{"formula": "Ca0.5Pb0.5SnO3/KTaO3 on GdScO3(001)", "xc": "an ML model of a dielectric-dependent hybrid + spin-orbit coupling", "remark": "this method failed a lab check", "band offset VBM(Ca0.5Pb0.5SnO3) − VBM(KTaO3) [eV]": 0.83}